Estimates for ideal, clean interfaces

| compound | theory | remark | work of separation per unit area [J/m2] |
|---|---|---|---|
| Pmc21 AlGaN2(010) [wurtzite (10-10)] on 4H SiC(0001)B | ML-predicted r2SCAN+rVV10 | - | 3 |
| Imma BaAg2(011) on Ccce AuSn4(010) | ML-predicted r2SCAN+rVV10 | - | 1.1 |
| P4/nmm BiOBr(001) on I4mm Pb2ZrTiO6(100) [perovskite (110)] | ML-predicted r2SCAN+rVV10 | - | 0.4 |
| Ccce AuSn4(010) on Fm-3m Cu(111) | ML-predicted r2SCAN+rVV10 | - | 1.9 |
| CuAl2(211)/HfB2(0001) stack | ML-predicted r2SCAN+rVV10 | - | 4.2 |
| WC(10-10)/Pt2Te3(0001) stack | ML-predicted r2SCAN+rVV10 | - | 0.9 |
| Rh(100)/Bi2GeO5(100) stack | ML-predicted r2SCAN+rVV10 | this method failed a lab check: work of separation | 2 |
| WB(001)/CaS(100) stack | ML-predicted r2SCAN+rVV10 | this method failed a lab check: work of separation | 0.7 |
| I-4 Ni3P(110) on Fm-3m BaO(100) | ML-predicted r2SCAN+rVV10 | this method failed a lab check: work of separation | 1 |
| CuInO2(01-12)/B6P(0001) stack | ML-predicted r2SCAN+rVV10 | - | 3 |
| TiRu(110)/Ca2PI(0001) stack | ML-predicted r2SCAN+rVV10 | this method failed a lab check: work of separation | 0.6 |
| Cr3C2(100)/cubic PbTiO3(100) stack | ML-predicted r2SCAN+rVV10 | this method failed a lab check: work of separation | 2.8 |